## Si2YS3 [#71]
ML-r2SCAN meta-GGA results
predicted band-gap energy: 0.00 eV

## Pb3P4O13 [#166]
ML-r2SCAN meta-GGA results
predicted band-gap energy: 4.76 eV

## Be3SbTe4 [#139]
ML-r²SCAN+rVV10 results
predicted band-gap energy: 0.00 eV

## K2Na4Pd3W3S12 [#155]
ML-r²SCAN+rVV10 results
predicted band-gap energy: 1.43 eV

## Nb8Cu3Ni4Ir [#123]
ML-r2SCAN meta-GGA results
predicted band-gap energy: 0.00 eV

## LaScCu2Zn2 [P-3m1]
ML-r2SCAN meta-GGA results
predicted band-gap energy: 0.00 eV

## K4Na2Pr3SbAs2S12 [#2]
ML-r2SCAN meta-GGA results
remark: 4f levels left out
predicted band-gap energy: 2.16 eV

## Al2Ga3Ge2Bi4 [P-4m2]
ML-r²SCAN+rVV10 results
predicted band-gap energy: 0.00 eV

## SrRhH5 [Pbcm]
ML-rev-vdW-DF2 results
predicted band-gap energy: 1.51 eV

## Ba6PdSn2 [#12]
ML-r²SCAN+rVV10 results
predicted band-gap energy: 0.00 eV

## TlBaF3 [#24]
ML-r2SCAN meta-GGA results
predicted band-gap energy: 4.34 eV

## huntite-type TmAl3(BO3)4
ML-r2SCAN meta-GGA results
remark: 4f levels left out
predicted band-gap energy: 6.35 eV

## K4AlGa14Sn [C2/m]
ML-r²SCAN+rVV10 results
predicted band-gap energy: 0.00 eV

## ScPd4Hf3 [#139]
ML-r2SCAN meta-GGA results
predicted band-gap energy: 0.00 eV

## Sb3AsSe6 [Cm]
ML-r²SCAN+rVV10 results
predicted band-gap energy: 0.55 eV

## Rb2MgBeF6 [#230]
ML-r2SCAN meta-GGA results
predicted band-gap energy: 7.71 eV